A fitted model's guesses for known or invented materials (not calculations)

an ML model of a dielectric-dependent hybrid + spin-orbit coupling predicts that β-Al0.5Ga1.5O3/β-Al0.5In0.5GaO3 on β-Al0.75Ga1.25O3(−201) (remark: this method failed a lab check) has an electron barrier from the first layer into the second of -0.3 eV.

an ML model of a dielectric-dependent hybrid + spin-orbit coupling predicts that the interface of PbZr0.75Ti0.25O3 with Sr0.5Ca0.5TiO3, (001) orientation, at the in-plane lattice constant of LaScO3 (remark: this method failed a lab check) has an electron barrier from the first layer into the second of -0.4 eV.

an ML model of a dielectric-dependent hybrid + spin-orbit coupling gives the interface of PbHfO3 with LaSc0.75Y0.25O3, (001) orientation, at the in-plane lattice constant of SrZrO3 (remark: this method failed a lab check) an electron barrier from the first layer into the second of 2.2 eV.

an ML model of a dielectric-dependent hybrid + spin-orbit coupling gives the interface of β-Al0.75Ga1.25O3 with β-Al0.25In0.25Ga1.5O3, (−201) orientation, at the in-plane lattice constant of β-In0.5Ga1.5O3 (remark: this method failed a lab check) an electron barrier from the first layer into the second of -0.4 eV.

an ML model of a dielectric-dependent hybrid + spin-orbit coupling predicts that the interface of LaGaO3 with BaSn0.5Ti0.5O3, (001) orientation, at the in-plane lattice constant of CaHf0.25Ti0.75O3 (remark: this method failed a lab check) has an electron barrier from the first layer into the second of -0.8 eV.

an ML model of a dielectric-dependent hybrid + spin-orbit coupling predicts that the interface of PbTiO3 with BiAl0.25Sc0.75O3, (001) orientation, at the in-plane lattice constant of KTaO3 (remark: this method failed a lab check) has an electron barrier from the first layer into the second of 0.8 eV.

an ML model of a dielectric-dependent hybrid + spin-orbit coupling gives β-Al1.25In0.25Ga0.5O3/β-Al0.25Ga1.75O3 on β-Al0.75In0.25GaO3(−201) (remark: this method failed a lab check) an electron barrier from the first layer into the second of -0.6 eV.

an ML model of a dielectric-dependent hybrid + spin-orbit coupling predicts that the interface of BaTi0.75Ge0.25O3 with AgTaO3, (001) orientation, at the in-plane lattice constant of NdGaO3 (remark: this method failed a lab check) has an electron barrier from the first layer into the second of 0.3 eV.